Machine-learning estimates, not calculations

Q: What does ML-predicted r2SCAN+rVV10 give for I4/mmm Hf3Te2(001) on Fm-3m TbAs(100)?
A: The interfacial work of separation is 0.45 J/m².

Task: estimate the ML-predicted r2SCAN+rVV10 result for P-3m1 CaZn2P2(0001) on P-3m1 CaI2(0001).
Answer: interfacial work of separation 0.22 J/m²